Estimates from a network trained on simulations for materials that may not exist (not calculations).

## tetragonal CaO2(001) grown on cubic YMg(110), lattice match 2
ML-r2SCAN+rVV10 results
shortest nearest-neighbour distance across the interface: 2.0 Å

## tetragonal MnF2(100) grown on orthorhombic Cu2HgSiSe4(010)
ML-r2SCAN+rVV10 results
shortest nearest-neighbour distance across the interface: 2.3 Å

## orthorhombic CaSnO3(100) grown on cubic CuI(110)
ML-r2SCAN+rVV10 results
shortest nearest-neighbour distance across the interface: 1.9 Å

## tetragonal ZrSiSe(001) grown on SiO2(001) [P41212]
ML-r2SCAN+rVV10 results
shortest nearest-neighbour distance across the interface: 2.0 Å

## cubic YNiBi(100) grown on monoclinic Ga2O3(100), lattice match 2
ML-r2SCAN+rVV10 results
shortest nearest-neighbour distance across the interface: 2.0 Å

## cubic ZrN(100) grown on orthorhombic Mo2C(010), lattice match 2
ML-r2SCAN+rVV10 results
shortest nearest-neighbour distance across the interface: 2.2 Å

## tetragonal Mg2NF(001) grown on orthorhombic SrN6(011)
ML-r2SCAN+rVV10 results
shortest nearest-neighbour distance across the interface: 2.2 Å

## cubic LaH2(110) grown on hexagonal Li3N(11-20), lattice match 2
ML-r2SCAN+rVV10 results
shortest nearest-neighbour distance across the interface: 1.8 Å

## W(100) [Im-3m] grown on trigonal BaZnO2(01-12)
ML-r2SCAN+rVV10 results
shortest nearest-neighbour distance across the interface: 1.9 Å

## hexagonal Ti3Se4(10-10) grown on trigonal HfTe2(0001)
ML-r2SCAN+rVV10 results
shortest nearest-neighbour distance across the interface: 2.8 Å

## F-43m GaP(100) on Pmc21 ScFeN2(010) [wurtzite (10-10)], fit 2
ML-r2SCAN+rVV10 results
shortest nearest-neighbour distance across the interface: 1.9 Å

## cubic SrF2(110) grown on rhombohedral KTbS2(10-14)
ML-r2SCAN+rVV10 results
shortest nearest-neighbour distance across the interface: 2.3 Å

## tetragonal ZrO2(001) grown on orthorhombic Ba2ZnAs2(010)
ML-r2SCAN+rVV10 results
shortest nearest-neighbour distance across the interface: 2.7 Å

## monoclinic TaSb2(20-1) grown on hexagonal Pd2Si(0001)
ML-r2SCAN+rVV10 results
shortest nearest-neighbour distance across the interface: 2.6 Å

## P-3m1 Ba3MgNb2O9(11-20) on Fm-3m Co2MnSi(111)
ML-r2SCAN+rVV10 results
shortest nearest-neighbour distance across the interface: 1.8 Å

## rhombohedral PdCoO2(0001) grown on cubic Na2Te(111)
ML-r2SCAN+rVV10 results
shortest nearest-neighbour distance across the interface: 2.6 Å